Surrogate-model predictions

{"formula": "zinc-blende ZnSe", "sg": "F-43m", "case": "Li on Zn's site next to Li on Zn's site", "xc": "ML-estimated DFT-HSE06", "association energy for Fermi energy at mid-gap (energy cost of separating the pair) [eV]": -0.43}
{"formula": "zinc-blende gallium(III) arsenide", "case": "defect pair of substitutional selenium on the arsenic site and substitutional scandium on the gallium site", "xc": "estimated DFT-HSE06", "association energy for Sc_{Ga}⁰ + Se_{As}⁺ ⇌ (Sc_{Ga}–Se_{As})⁺ (energy cost of separating the pair) [eV]": 0.18}
{"formula": "diamond-cubic germanium", "sg": "Fd-3m", "case": "defect pair of a substitutional silicon dopant and a substitutional platinum dopant", "xc": "estimated DFT-HSE06", "association energy for neutral pair from neutral constituents (energy cost of separating the pair) [eV]": 0.05}
{"formula": "α-quartz SiO2", "sg": "P3221", "case": "Br on O's site next to interstitial Cu", "xc": "ML-estimated DFT-HSE06", "association energy for Br_{O}⁺ + Cuᵢ²⁺ ⇌ (Br_{O}–Cuᵢ)³⁺ (energy cost of separating the pair) [eV]": -1.41}
{"formula": "cubic Sc2O3", "sg": "Ia-3", "case": "Ga on Sc's site next to Sr on Sc's site", "xc": "surrogate DFT-HSE06", "association energy for Ga_{Sc}⁰ + Sr_{Sc}⁻ ⇌ (Ga_{Sc}–Sr_{Sc})⁻ (energy cost of separating the pair) [eV]": 0.34}
{"formula": "cubic cerium(IV) oxide", "case": "defect pair of a vacant cerium site and substitutional strontium on the cerium site", "xc": "ML-estimated DFT-HSE06", "association energy for Sr_{Ce}²⁻ + Va_{Ce}⁴⁻ ⇌ (Sr_{Ce}–Va_{Ce})⁶⁻ (energy cost of separating the pair) [eV]": -0.74}
{"formula": "4H-carborundum", "case": "defect pair of substitutional scandium on the silicon site and substitutional aluminum on the carbon site", "xc": "ML-estimated DFT-HSE06", "association energy for neutral pair from neutral constituents (energy cost of separating the pair) [eV]": 1.43}
{"formula": "α-aluminium oxide", "sg": "R-3c", "case": "defect pair of chlorine at an interstitial site and substitutional beryllium on the aluminum site", "xc": "ML-DFT-HSE06", "association energy for neutral pair from neutral constituents (energy cost of separating the pair) [eV]": 3.59}
{"formula": "hexagonal lanthanum(III) oxide", "sg": "P-3m1", "case": "defect pair of an oxygen self-interstitial and lithium at an interstitial site", "xc": "estimated DFT-HSE06", "association energy for Fermi energy at mid-gap (energy cost of separating the pair) [eV]": 0.71}
{"formula": "rutile stannic oxide", "case": "defect pair of substitutional manganese on the tin site and substitutional carbon on the oxygen site", "xc": "surrogate DFT-HSE06", "association energy for neutral pair from neutral constituents (energy cost of separating the pair) [eV]": 2.27}
{"formula": "2H-WS2", "sg": "P63/mmc", "case": "Ge on W's site next to Zr on W's site", "xc": "ML-predicted DFT-HSE06", "association energy for Ge_{W}⁰ + Zr_{W}⁰ ⇌ (Ge_{W}–Zr_{W})⁰ (energy cost of separating the pair) [eV]": 0.12}
{"formula": "monoclinic hafnium dioxide", "sg": "P2₁/c", "case": "defect pair of copper at an interstitial site and substitutional aluminum on the hafnium site", "xc": "ML-predicted DFT-HSE06", "association energy for Al_{Hf}⁰ + Cuᵢ²⁺ ⇌ (Al_{Hf}–Cuᵢ)²⁺ (energy cost of separating the pair) [eV]": 1.5}
{"formula": "monoclinic ZrO2", "sg": "P21/c", "case": "Ca on Zr's site next to interstitial Mn", "xc": "estimated DFT-HSE06", "association energy for neutral pair from neutral constituents (energy cost of separating the pair) [eV]": 4.98}
{"formula": "zinc-blende CdTe", "sg": "F-43m", "case": "W on Cd's site next to interstitial F", "xc": "ML-estimated DFT-HSE06", "association energy for W_{Cd}⁰ + Fᵢ⁻ ⇌ (W_{Cd}–Fᵢ)⁻ (energy cost of separating the pair) [eV]": 0.15}
{"formula": "Si2N2O", "sg": "Cmc21", "case": "Re on Si's site next to a vacancy of N", "xc": "ML-DFT-HSE06", "association energy for Re_{Si}²⁺ + Va_{N}⁺ ⇌ (Re_{Si}–Va_{N})³⁺ (energy cost of separating the pair) [eV]": -0.42}
{"formula": "beta-gallia", "case": "defect pair of substitutional silicon on the gallium site and substitutional niobium on the gallium site", "xc": "surrogate DFT-HSE06", "association energy for Fermi energy at the conduction band edge (energy cost of separating the pair) [eV]": 0.01}
{"formula": "zinc-blende indium(III) phosphide", "sg": "F-43m", "case": "defect pair of substitutional silicon on the indium site and substitutional gallium on the phosphorus site", "xc": "ML-predicted DFT-HSE06", "association energy for Ga_{P}⁺ + Si_{In}⁺ ⇌ (Ga_{P}–Si_{In})²⁺ (energy cost of separating the pair) [eV]": 0.2}
{"formula": "carbon", "sg": "Fd-3m", "case": "defect pair of a substitutional scandium dopant and a substitutional magnesium dopant", "xc": "estimated DFT-HSE06", "association energy for Mg_{C}⁰ + Sc_{C}⁰ ⇌ (Mg_{C}–Sc_{C})⁰ (energy cost of separating the pair) [eV]": 6.42}
{"formula": "zinc telluride", "sg": "F-43m", "case": "defect pair of substitutional magnesium on the zinc site and substitutional lithium on the zinc site", "xc": "ML-estimated DFT-HSE06", "association energy for neutral pair from neutral constituents (energy cost of separating the pair) [eV]": 0.04}
{"formula": "zinc-blende Si₀.₅Ge₀.₅", "sg": "F-43m", "case": "defect pair of oxygen at an interstitial site and beryllium at an interstitial site, modeled as an ordered alloy", "xc": "ML-estimated DFT-HSE06", "association energy for neutral pair from neutral constituents (energy cost of separating the pair) [eV]": 0.57}
{"formula": "elemental silicon-I", "case": "defect pair of a substitutional iodine dopant and a substitutional boron dopant", "xc": "surrogate DFT-HSE06", "association energy for B_{Si}⁻ + I_{Si}²⁺ ⇌ (B_{Si}–I_{Si})⁺ (energy cost of separating the pair) [eV]": 0.99}
{"formula": "magnesia", "sg": "Fm-3m", "case": "defect pair of nickel at an interstitial site and a vacant oxygen site", "xc": "estimated DFT-HSE06", "association energy for Va_{O}⁰ + Niᵢ⁰ ⇌ (Va_{O}–Niᵢ)⁰ (energy cost of separating the pair) [eV]": 1}
{"formula": "fluorite calcium difluoride", "case": "defect pair of substitutional tin on the calcium site and substitutional arsenic on the calcium site", "xc": "ML-DFT-HSE06", "association energy for As_{Ca}⁻ + Sn_{Ca}⁰ ⇌ (As_{Ca}–Sn_{Ca})⁻ (energy cost of separating the pair) [eV]": 1.24}
{"formula": "wurtzite ZnO", "sg": "P63mc", "case": "Ge on Zn's site next to S on O's site", "xc": "ML-predicted DFT-HSE06", "association energy for Ge_{Zn}²⁺ + S_{O}⁰ ⇌ (Ge_{Zn}–S_{O})²⁺ (energy cost of separating the pair) [eV]": -0.06}